ML estimates for possibly hypothetical materials (not simulated directly).

ML-r2SCAN, of the electrons alone, at long wavelengths predicts that Hf15SnO32 (I-42m, no. 121) has an optical birefringence of 0.069.
ML-r2SCAN+rVV10 and r2SCAN gives Sr6Ca2SeS7 (P2_1, no. 4) a maximum longitudinal piezoelectric strain coefficient of 1.0 pC/N.
ML-r2SCAN+rVV10 predicts that KMgWTe2Cl3 (R3, no. 146) has a cohesive energy of the solid of 3.71 eV/atom.
ML-r2SCAN+U shifted to the HSE06 gap predicts that Li2InCrF8 (Cmmm, no. 65) has an optical absorption edge at 10 μm⁻¹ (direct transitions only) of 7.94 eV.
ML-r2SCAN+rVV10 shifted to the HSE06 gap gives Ca2IF3 (C2/m) an optical absorption edge at 1 μm⁻¹ (direct transitions only) of 5.36 eV.
ML-r2SCAN+rVV10 predicts that argon(100)/tantalum(110) has a shortest interatomic distance across the interface of 3.64 Å.
ML-DFT-r2SCAN gives ZnMn2GeN4 (R-3m, no. 166) a largest atomic magnetic moment of 3.39 μB.
ML-r2SCAN+U gives Sr3Ga2O6 (I4/mmm, no. 139) a F_vib including zero-point energy at 1000 K of -265 meV per atom.
ML-DFT-r2SCAN predicts that Bi3Mg2Ta3O14 (R-3m) has a c-axis hole mass m_h,c of 3.3 m_e.
ML-DFT-r2SCAN gives CsGa2Ni2AgPt13 (P3, no. 143) an Im ε_inter at ħω = 3 eV of 11.5.
ML-DFT-r2SCAN gives Mn4Fe3Ag (P4/mmm, no. 123) a solar absorptance α_s (opaque) of 39.0 %.
ML-DFT-r2SCAN gives La3MgSc3Sn2S14 (P-42c) an atomisation energy per atom including spin-orbit effects of 4.92 eV/atom.